a-SnO2-In2O3-HfO2-ZrO2 (31.4 mol% HfO2, 18.6 mol% ZrO2 and 16.3 mol% In2O3, balance SnO2)
functional: ML-r2SCAN+rVV10
remark: a learned potential made the glass
formation energy: -2.62 eV/atom